Predictions of a model fitted to DFT for materials that may not exist (not calculations).

Ti₁₀Cu₂Sn₃Te₃ (P4mm, No. 99)
functional: ML-DFT (r2SCAN)
ωp: 2.2 eV

Y₃Mg₃Ir₂Cu (Cmm2, No. 35)
functional: ML-DFT (r2SCAN)
ωp: 3.2 eV

Pt₁₃Co₂ (C2/m, No. 12)
functional: ML-DFT (r2SCAN)
ωp: 5.0 eV

Y₅S₂ (C2/c, No. 15)
functional: ML-DFT (r2SCAN)
ωp: 1.5 eV

Mn3Fe3As2 (P-6m2)
functional: ML-DFT (r2SCAN)
ωp: 2.7 eV

Sc₆BH₃Br₂ (C2/m, No. 12)
functional: ML-DFT (r2SCAN)
ωp: 2.3 eV

Rh2TaGe (I4/mmm)
functional: ML-DFT (r2SCAN)
ωp: 4.1 eV

Y3CuSn3 (C2/m)
functional: ML-DFT (r2SCAN)
ωp: 2.1 eV

Sc₃Cu₈Sn₂Pd₂ (P321, No. 150)
functional: ML-DFT (r2SCAN)
ωp: 3.3 eV

TaRhSi (P2₁, No. 4)
functional: ML-DFT (r2SCAN)
ωp: 1.4 eV

Co₃TeO₈ (P6/mmm, No. 191)
functional: ML-r2SCAN+U
ωp: 1.2 eV

Zr₆Cu₂Pd₆Rh (Cm, No. 8)
functional: ML-DFT (r2SCAN)
ωp: 2.9 eV

ZrScTi2SbRh6 (C2)
functional: ML-DFT (r2SCAN)
ωp: 2.9 eV

Sc₂In₅Ga (Amm2, No. 38)
functional: ML-DFT (r2SCAN)
ωp: 4.8 eV

IrAl6W5 (Immm)
functional: ML-DFT (r2SCAN)
ωp: 4.5 eV

EuAl₃IrO₇ (Cmm2, No. 35)
functional: ML-DFT (r2SCAN)
ωp: 0.6 eV

PrZn₅Ga₇ (Imm2, No. 44)
functional: ML-DFT (r2SCAN)
ωp: 6.0 eV

Sc₅Ca₂Ni₂Pd (P4/mbm, No. 127)
functional: ML-DFT (r2SCAN)
ωp: 2.0 eV

HfZr₃C₂ (P3̄m1, No. 164)
functional: ML-r2SCAN, from the Fermi surface
average plasma frequency ωp: 2.8 eV

MgGaFe₂Ru₄ (I4̄2m, No. 121)
functional: ML-DFT (r2SCAN)
ωp: 3.1 eV

Sr₂PdAuSb₂ (P6̄m2, No. 187)
functional: ML-r2SCAN+rVV10
ωp: 3.5 eV

YZnGe (P6̄m2, No. 187)
functional: ML-DFT (r2SCAN)
ωp: 4.2 eV

V₂Cu₃Pd₂Rh (P4/mmm, No. 123)
functional: ML-DFT (r2SCAN)
ωp: 3.4 eV

Zr₇B₈N₃ (Cmmm, No. 65)
functional: ML-r2SCAN+rVV10
ωp: 3.5 eV